Estimates from a network trained on simulations for real and hypothetical materials (not simulated directly):

ML-HSE06 run on Ac4La2Ge2Ru4O21 in Fd-3m, (100) surface, from the bulk band edges finished: valence band maximum below the vacuum level = 4.06 eV
ML-r2SCAN run on Zr3TiGe4O12(101) in No. 25, from the bulk band edges finished: valence band maximum below the vacuum level = 5.67 eV
ML-r2SCAN run on La2GaAlO6(001) in No. 6, from the bulk band edges finished: valence band maximum below the vacuum level = 6.09 eV
ML-HSE06 run on Ba3W2O9(10-11) in No. 167, from the bulk band edges finished: valence band maximum below the vacuum level = 7.22 eV
ML-r2SCAN run on InSb(As2O7)2 in Pna21, (120) surface, from the bulk band edges finished: valence band maximum below the vacuum level = 9.03 eV
ML-HSE06 run on C11H21O2P(100) in No. 2, from the bulk band edges finished: valence band maximum below the vacuum level = 5.76 eV
ML-r2SCAN+U run on SmIn2Ga3O9(11-21) in No. 185, from the bulk band edges (remark: 4f levels left out) finished: valence band maximum below the vacuum level = 6.93 eV
ML-r2SCAN+rVV10 run on K2MnAs2S6(010) in No. 14, from the bulk band edges finished: valence band maximum below the vacuum level = 4.82 eV
ML-HSE06 run on Ra2LaBiO6(10-10) in No. 148, from the bulk band edges finished: valence band maximum below the vacuum level = 5.11 eV
ML-HSE06 run on LiMnCrO4(01-12) in No. 152, from the bulk band edges finished: valence band maximum below the vacuum level = 6.74 eV
ML-r2SCAN run on La3InO6 in R-3, (21-34) surface, from the bulk band edges finished: valence band maximum below the vacuum level = 4.84 eV
ML-r2SCAN+rVV10 run on Rb2MnS2(110) in No. 72, from the bulk band edges finished: valence band maximum below the vacuum level = 2.29 eV